| Formula | Symmetry | Functional | Result |
|---|---|---|---|
| AuIrCa2C | P4/mmm, tetragonal | ML-DFT (r2SCAN) | lowest plasmon 9.7 eV |
| GaY5Te4 | C2/m, monoclinic | ML-r²SCAN+rVV10 | Young's modulus 94 GPa |